KGaO2 (No. 194) by ML-r2SCAN meta-GGA -> in-plane (ab) hole effective mass 2.62 m_0
Sr5P3H (No. 193) by ML-r2SCAN+rVV10 -> in-plane (ab) hole effective mass 0.47 m_0
PbMgO2 (No. 123) by ML-r2SCAN+U -> in-plane (ab) hole effective mass 0.52 m_0
NaLiTcBr6 (No. 149) by ML-r2SCAN+rVV10 -> in-plane (ab) hole effective mass 4.3 m_0
MgBe2Cd2Te5 (I-4m2) by ML-r2SCAN+rVV10 -> in-plane (ab) hole effective mass 0.46 m_0
AcBiO3 (No. 148) by ML-r2SCAN meta-GGA -> in-plane (ab) hole effective mass 2.29 m_0
CsNb(PO4)2 (No. 147) by ML-r2SCAN meta-GGA -> in-plane (ab) hole effective mass 6.1 m_0
RbAg2SbCl6 (No. 146) by ML-r2SCAN+rVV10 -> in-plane (ab) hole effective mass 2.39 m_0
Na2HfTeO6 (No. 146) by ML-r2SCAN meta-GGA -> in-plane (ab) hole effective mass 9.8 m_0
Cd2CuFeO3Se (No. 129) by ML-r2SCAN meta-GGA -> in-plane (ab) hole effective mass 0.70 m_0
Cs2ReBr5I (No. 107) by ML-r2SCAN+rVV10 -> in-plane (ab) hole effective mass 1.98 m_0
LTT Nd2NiO4 by ML-r2SCAN+U -> in-plane (ab) hole effective mass 0.98 m_0